Estimates for ideal, clean interfaces

| crystal | theory | work of separation (WoS) [J m⁻²] |
|---|---|---|
| iron(100) deposited on rhodium(100) | ML-r2SCAN+rVV10 | 4.82 |